All values below are estimates from a machine-learned model of what the named method would give, not calculations or measurements. Some random noise has been added.

Within surrogate r2SCAN meta-GGA, the interfacial segregation energy for one Cu atom in an interstitial position at the plane of contact between Y<sub>5</sub>Sn<sub>3</sub> and Si(001) (remark: an idealized interface) comes to -1.06 eV.
Modelling Ag(111) on Ca-terminated orthorhombic perovskite-type CaSnO<sub>3</sub>(010) with 11.8 Mg atoms per square nanometre between them (remark: this method failed a lab check: a work of adhesion's change between two substrates) with surrogate r2SCAN+rVV10, one finds that the work of separation is about 1.66 J/m².
For interstitial Pd paired with Ge on a lattice site (Pd_i–Ge_Si) in Si (silicon), the pairing energy for neutral pair from neutral constituents (energy released on pairing) expected from surrogate HSE06 hybrid DFT is 0.14 eV.
We report the surrogate HSE06 hybrid DFT binding energy (positive if they attract) (between neutral defects) for a vacancy of O next to interstitial Ta in wurtzite BeO (P63mc) as 2.49 eV.
Going by surrogate HSE06 hybrid DFT, the pair binding energy (positive = bound) for neutral defects for a nearest-neighbor Tiᵢ–Ptᵢ pair in diamond cubic Si (Fd-3m) should be about 0.6 eV.
The table lists the surrogate r2SCAN meta-GGA interface segregation energy (referenced to the dopant inside the semiconductor, negative if the best interface site attracts it) for Au at an interstitial site at the interface that Ge(001) forms with amorphous Tm<sub>0.9</sub>Zn<sub>0.1</sub>O<sub>1.45</sub> (remark: an idealized interface; a learned potential made the glass) as about -2.8 eV.
In the surrogate HSE06 hybrid DFT description of the dopant-decorated vacancy SGaV in diamond cubic Si (Fd-3m), the total binding energy (neutral cluster relative to all its separate neutral parts, positive if bound) is 4.2 eV.
Within the surrogate HSE06 hybrid DFT approximation, the binding energy (positive if they attract) (between neutral defects) for a substitutional P impurity neighboring Na in an interstitial position in elemental silicon takes the value about 0.15 eV.
